1. Sr3B2S6 in C2/c, substitutional Li on the Sr site (Li_{Sr}), in the growth that favours it most: ML-r2SCAN with HSE06 band edges (remark: further charges may be stable) defect formation energy at mid-gap 0.1 eV
2. V2WP2 in P4/mbm, (1 1 0) facet: ML-r2SCAN work function Φ 4.4 eV
3. Ca5As3H in P-43m: ML-r2SCAN hole effective mass m_h* 0.6 m_e
4. SrCu2As2 in I4/mmm: ML-r2SCAN intrinsic resistivity at 300 K 47 μΩ-cm
5. FeCuNiRh9 in P312: ML-r2SCAN intraband plasma frequency 4.1 eV
6. monolayer SnS2 supported on NiTe2: ML-r2SCAN+rVV10 with HSE06 band edges (remark: this method failed a lab check) φ_Bn 0.3 eV
7. Te6S3O20 in Pmn21: ML-HSE06 electronic dielectric constant 3.7
8. monolayer MoSSe (Se side down) supported on ZrSiS: ML-r2SCAN+rVV10 rigid work of separation 0.3 J m-2
9. SrTi0.75Sn0.25O3/Pb0.5Sr0.5HfO3 heterostructure (substrate: SrTiO3(001)): an ML model of a dielectric-dependent hybrid+SOC (remark: this method failed a lab check) electron barrier from SrSn0.25Ti0.75O3 into Sr0.5Pb0.5HfO3 1.0 eV
10. BiAl2SbO8 in Cmmm: ML-r2SCAN+U and HSE06 ε_s 12
11. Pb(001) on NbN(001) (rock salt structure): ML-r2SCAN+rVV10 (remark: this method failed a lab check) work of separation W_sep 1.0 J m-2
12. melt-quenched amorphous Te0.43Ge0.25Se0.2Si0.12: ML-r2SCAN+rVV10 (remark: a learned potential made the glass) energy of formation ΔE_f -0.1 eV per atom
13. AgNiSbS3 in P2_12_12_1, substitutional F on the S site (F_{S}), in the growth that favours it most: ML-r2SCAN with HSE06 band edges (remark: further charges may be stable) defect formation energy at mid-gap 1.1 eV
14. interface between crystalline Cu and a-ZrO2: ML-r2SCAN (remark: a learned potential made the glass; this method failed a lab check) WF_eff 4.2 eV
15. F-43m AlSb(110) on top of R-3c LaCuO3(01-12): ML-r2SCAN+rVV10 (remark: this method failed a lab check) work of separation W_sep 3.8 J m-2
16. SrCuAtO6 in P312, (0001) surface, from the bulk band edges: ML-HSE06 ionization potential (IP) 5.5 eV
17. melt-quenched amorphous Te0.37Ge0.3As0.21Se0.12: ML-r2SCAN with HSE06's shift (remark: a learned potential made the glass; this method failed a lab check) estimated Tauc optical gap 0.7 eV
18. Sb in R-3m, dilute Cu solute: ML-r2SCAN+rVV10 solution energy relative to the elemental solute 1.1 eV
19. Pd(111) coating on GeO2(110) (rutile structure): ML-r2SCAN+rVV10 (remark: this method failed a lab check) work of separation W_sep 1.2 J m-2
20. LiGa3NpSe4 in P-43m: ML-r2SCAN hole effective mass m_h* 0.6 m_e
21. VRh/InAlP2(001) metal-semiconductor junction: ML-r2SCAN with HSE06 band edges (remark: this method failed a lab check) φ_Bn 1.0 eV
22. TbRhSn2 in Immm: ML-r2SCAN (remark: 4f levels left out) estimated electronic band gap 0.0 eV
23. Tl3Sr2PaS6 in C2/m: ML-r2SCAN+rVV10 estimated electronic band gap 1.8 eV
24. C10H24Ga2Br6P2 in P2_1/c: ML-HSE06 estimated electronic band gap 5.5 eV